# ML estimates for known or invented materials

ML-r²SCAN+rVV10 with HSE06 band edges predicts that HfO2(111) [P2_1/c] grown on BiVO4(010) [C2/c] has a valence offset (film less substrate) of -0.23 eV. ML-r²SCAN+rVV10 with HSE06 band edges gives P-4m2 InGaAs2(100) [zincblende (110)] on R-3m Sr2NBr(10-14), fit 2 a valence offset (film less substrate) of 0.67 eV. ML-r²SCAN+rVV10 with HSE06 band edges gives SrGeTeO6(11-22) [P312] grown on Lu2SiO5(11-1) [C2/c] a valence offset (film less substrate) of -0.99 eV. ML-r²SCAN+rVV10 with HSE06 band edges predicts that SrBiO3(011) [P2_1/c] grown on TeO2(101) [P4_12_12] has a valence offset (film less substrate) of 1.48 eV. ML-r²SCAN+rVV10 with HSE06 band edges predicts that MgB9N(0001) [R-3m] grown on GaS(0001) [P6_3/mmc] has a valence offset (film less substrate) of 0.85 eV. ML-r²SCAN+rVV10 with HSE06 band edges predicts that Xe(100) [Fm-3m] grown on PbI2(0001) [P6_3mc] has a valence offset (film less substrate) of -1.52 eV. ML-r²SCAN+rVV10 with HSE06 band edges predicts that F-43m GaP(110) on R-3m CaCN2(01-12), fit 2 has a valence offset (film less substrate) of 1.89 eV. ML-r²SCAN+rVV10 with HSE06 band edges predicts that SnO(001) [P4/nmm] grown on Al2O3(100) [C2/m] has a valence offset (film less substrate) of 3.26 eV.